Surrogate-model predictions

compound, space group, case, theory, result
cubic GaAs, -, Sc-on-Ga substitution with the S-on-As substitution as its nearest neighbour, ML-estimated HSE06, binding energy (positive if they attract) (between neutral defects) 0.28 eV
α-quartz SiO2, -, As_Si substitutional defect with the K_i defect as its nearest neighbour, ML-HSE06, energy gain upon As_Si(0) + K_i(+1) → As_Si–K_i(+1) 0.41 eV
polar orthorhombic HfO2, -, Na at an interstitial site in the first coordination shell of an extra Li atom between lattice sites, ML-HSE06, complex binding energy for total charge -2 0.45 eV
α-Al2O3, -, complex of Ge at a site normally held by Al and the Be interstitial at nearest-neighbour separation, estimated HSE06, E_B (neutral) 2.16 eV
cubic ZnTe, -, Mo_Zn-Zn_i complex, ML-estimated HSE06, binding energy (positive if they attract) (Mo_Zn(0) + Zn_i(+1) → Mo_Zn–Zn_i(+1)) 0.82 eV
monoclinic ZrO2, -, Al on the Zr site next to I at an O site, surrogate HSE06, binding energy of the complex formed via Al_Zr(-1) + I_O(-1) → Al_Zr–I_O(-2) 1.31 eV
β-Ga2O3, C2/m, Mn_Ga-Se_O complex, estimated HSE06, association energy for Mn_Ga(+1) + Se_O(+4) → Mn_Ga–Se_O(+5) -0.48 eV
wurtzite ZnO, -, O_i defect paired with Sn on the Zn sublattice at nearest-neighbour distance, surrogate HSE06, "energy lowering upon pairing, Sn_Zn(+1) + O_i(0) + e⁻ → Sn_Zn–O_i(0) 0.7 eV"
"Hf0.5Zr0.5O2 in hafnia's polar orthorhombic form, with Hf and Zr in alternate (001) planes", -, substitutional In on the Zr sublattice paired with a Li atom occupying a Hf site, ML-predicted HSE06, pair binding energy at total charge 0 1.03 eV
wurtzite GaN, P63mc, "F on N's site next to interstitial vanadium (V, which isn't a vacancy)", ML-predicted HSE06, "E_bind (neutral defects, energy released on pairing) 1.13 eV"
InGaZnO4, P2/m, "complex of Ca on the Ga site and substitutional N on the O sublattice, an ordered alloy", ML-predicted HSE06, stabilization energy of the pair in Ca_Ga(-1) + N_O(+2) → Ca_Ga–N_O(+1) 1.21 eV
molybdenite (MoS2), P63/mmc, nearest-neighbor pair of a Se atom occupying a S site and a K atom occupying a Mo site, ML-estimated HSE06, binding energy for all-neutral constituents 0.2 eV
"SiGe, ordered as zinc blende (the real alloy is random)", -, interstitial F next to interstitial Ni, surrogate HSE06, binding energy (positive if they attract) (F_i(-1) + Ni_i(+1) → F_i–Ni_i(0)) 0.58 eV
cubic GaP, -, Si on the P sublattice adjacent to one Hf atom in place of a host Ga atom, ML-predicted HSE06, binding energy of the neutral pair 2.69 eV
4H-SiC, P63mc, missing C atom paired with interstitial Ni, ML-HSE06, binding energy with pair and constituents neutral 2.18 eV
bulk hexagonal BN, -, Na_B-Si_B complex, surrogate HSE06, binding energy in the neutral charge state 3.29 eV
MgO, Fm-3m, nearest-neighbor pair of a fluorine interstitial and a vacancy on the oxygen site, ML-HSE06, charge-conserving binding energy for v_O(0) + F_i(-1) → v_O–F_i(-1) 0.75 eV
tetragonal GeO2, -, nearest-neighbour pair of Zn at a site normally held by Ge and substitutional Sn on the Ge site, surrogate HSE06, binding energy associated with Sn_Ge(0) + Zn_Ge(+1) → Sn_Ge–Zn_Ge(+1) 0.08 eV
β-Si3N4, -, 1NN complex of the K_i defect with Zr on the Si sublattice, estimated HSE06, fixed-charge binding energy (q = -1) 1.98 eV
anatase TiO2, I41/amd, Cu_i-Fe_i pair, ML-predicted HSE06, binding energy evaluated at mid-gap -0.2 eV
zinc-blende GaSb, -, Hf_Ga-Li_Ga complex, estimated HSE06, binding energy in the neutral charge state 1.24 eV
bixbyite In2O3, Ia-3, niobium at an indium site next to interstitial carbon, ML-HSE06, "energy lowering upon pairing, Nb_In(+2) + C_i(0) + e⁻ → Nb_In–C_i(+1) 1 eV"
2H-WS2, P63/mmc, nearest-neighbour pair of an interstitial W atom and the Si-on-W substitution, surrogate HSE06, neutral-state association energy 3.8 eV
silicon, -, platinum on the silicon site paired with an iron interstitial, ML-predicted HSE06, binding energy (positive if they attract) (Pt_Si(0) + Fe_i(0) → Pt_Si–Fe_i(0)) 0.99 eV